# Output of a DFT surrogate for known or invented materials

With ML-r²SCAN+U, we obtain for the VCaF₆ (210) surface (Pmma, orthorhombic) (from the bulk band edges) a VBM depth below vacuum of 7.34 eV. Calculations on the (20-21) surface of WSi2As4 (P-6m2) (from the bulk band edges) with ML-HSE06 yield a VBM depth below vacuum of 5.12 eV. With ML-r2SCAN, we obtain for the (001) surface of RbBa4P3O (I4/mcm) (from the bulk band edges) a VBM depth below vacuum of 1.82 eV. Calculations on the C₁₀H₈O₅ (100) surface (P1̄, triclinic) (from the bulk band edges) with ML-r2SCAN yield a VBM depth below vacuum of 5.77 eV. With ML-HSE06, we obtain for the Cd₂RaAs₂ (0001) surface (P3̄m1, trigonal) (from the bulk band edges) a VBM depth below vacuum of 4.41 eV. Calculations on the (010) surface of Tl5PaSe5 (C2/m) (from the bulk band edges) with ML-r²SCAN+rVV10 yield a VBM depth below vacuum of 4.77 eV. With ML-HSE06, we obtain for the (100) surface of CaCrO4 (Pnnm) (from the bulk band edges) a VBM depth below vacuum of 8.78 eV. With ML-HSE06, we obtain for the Rb₆SeO₆ (0001) surface (R3̄, rhombohedral) (from the bulk band edges) a VBM depth below vacuum of 2.46 eV. Calculations on the SnCd₃Na₂O₆ (100) surface (C2/m, monoclinic) (from the bulk band edges) with ML-HSE06 yield a VBM depth below vacuum of 5.87 eV. Calculations on the Ca₂BaAs₂ (0001) surface (P3̄m1, trigonal) (from the bulk band edges) with ML-HSE06 yield a VBM depth below vacuum of 3.34 eV. With ML-r2SCAN, we obtain for the CuPO₃F (11̄0) surface (P1̄, triclinic) (from the bulk band edges) a VBM depth below vacuum of 7.36 eV. Calculations on the MnK₂O₂ (010) surface (Ibam, orthorhombic) (from the bulk band edges) with ML-r²SCAN+rVV10 yield a VBM depth below vacuum of 1.89 eV. Calculations on the (101) surface of Zn2O(CN2) (Pmn21) (from the bulk band edges) with ML-HSE06 yield a VBM depth below vacuum of 6.64 eV. Calculations on the SnHfO₃ (210) surface (P4mm, tetragonal) (from the bulk band edges) with ML-r2SCAN yield a VBM depth below vacuum of 5.02 eV. Calculations on the (013) surface of HoAgSe2 (Pnma) (from the bulk band edges) with ML-r2SCAN (remark: 4f levels left out) yield a VBM depth below vacuum of 5.64 eV. With ML-r2SCAN, we obtain for the Sr₂NF (110) surface (I4̄, tetragonal) (from the bulk band edges) a VBM depth below vacuum of 2.27 eV. Calculations on the MnCa₂F₆ (112̄0) surface (P3̄m1, trigonal) (from the bulk band edges) with ML-HSE06 yield a VBM depth below vacuum of 6.61 eV. With ML-HSE06, we obtain for the SnNa₂KPSe₆ (101̄) surface (P1, triclinic) (from the bulk band edges) a VBM depth below vacuum of 5.50 eV. Calculations on the Ca₅Sb₃F (0001) surface (P6₃/mcm, hexagonal) (from the bulk band edges) with ML-HSE06 yield a VBM depth below vacuum of 2.18 eV. Calculations on the V₂K₁₀Se₅O₅ (101̄0) surface (P321, trigonal) (from the bulk band edges) with ML-HSE06 yield a VBM depth below vacuum of 3.74 eV. With ML-HSE06, we obtain for the (120) surface of ZnIn2SnO6 (Pna21) (from the bulk band edges) a VBM depth below vacuum of 7.83 eV. With ML-HSE06, we obtain for the (01-1) surface of KLi4NbO5 (P-1) (from the bulk band edges) a VBM depth below vacuum of 5.33 eV. Calculations on the Cs₃As₉P₂ (010) surface (Pbcn, orthorhombic) (from the bulk band edges) with ML-HSE06 yield a VBM depth below vacuum of 4.22 eV. Calculations on the C₁₆H₁₆CuN₄O₈ (112) surface (P1̄, triclinic) (from the bulk band edges) with ML-HSE06 yield a VBM depth below vacuum of 6.75 eV.